| formula | space group | theory | conduction-band effective mass along c [m_0] |
|---|---|---|---|
| Ca₂NdN₂Cl | P3̄m1 | ML-DFT (r2SCAN) | 1.00 |